Properties predicted by machine learning for known or invented materials (not simulated directly).

ML-r2SCAN+rVV10 gives rhombohedral MgB₉N(0001)/6H SiC(101̄0) (remark: this method failed a lab check) a work per unit area to separate the interface into two free surfaces of 3.9 J/m².
ML-r2SCAN+rVV10 gives rutile-type IrO₂(110)/TiO₂(100) [P4₂/mnm], coincidence cell 3 (remark: this method failed a lab check) a work per unit area to separate the interface into two free surfaces of 1.7 J/m².